Surrogate-model predictions

Task: estimate the ML-predicted DFT-HSE06 result for the complex formed by As replacing Zn and Cl replacing Se in zinc-blende ZnSe.
Answer: binding energy (positive if they attract) (As_Zn(0) + Cl_Se(+1) → As_Zn–Cl_Se(+1)) 0.52 eV

Task: estimate the ML-predicted DFT-HSE06 result for the complex formed by Te replacing O and W replacing Hf in ordered Hf₀.₅Zr₀.₅O₂ (Pc) (an ordered alloy).
Answer: binding energy (positive if they attract) (Te_O(-1) + W_Hf(-3) → Te_O–W_Hf(-4)) 1.48 eV

Q: What does surrogate DFT-HSE06 give for S on O's site next to a vacancy of Sn in alpha-SnO (P4/nmm)?
A: The binding energy (positive if they attract) (between neutral defects) is 1.48 eV.

Q: What does ML-DFT-HSE06 give for the complex formed by Be replacing Hf and La replacing Hf in hafnium oxide (Pca2₁)?
A: The binding energy (positive if they attract) (between neutral defects) is 1.76 eV.

Q: What does ML-predicted DFT-HSE06 give for Cl on As's site next to Sn on Ga's site in zinc-blende GaAs (F-43m)?
A: The binding energy (positive if they attract) (between neutral defects) is 0.64 eV.

Task: estimate the ML-predicted DFT-HSE06 result for the complex formed by P replacing O and an In vacancy in c-indium oxide.
Answer: binding energy (positive if they attract) (between neutral defects) 5.34 eV

Q: What does ML-DFT-HSE06 give for the complex formed by a C vacancy and Li at an interstitial site in cubic diamond (carbon)?
A: The binding energy (positive if they attract) (Fermi level at mid-gap) is 4.86 eV.

Task: estimate the ML-predicted DFT-HSE06 result for the complex formed by Zr replacing W and Fe at an interstitial site in 2H-tungsten disulfide.
Answer: binding energy (positive if they attract) (Zr_W(-2) + Fe_i(+1) → Zr_W–Fe_i(-1)) 1.24 eV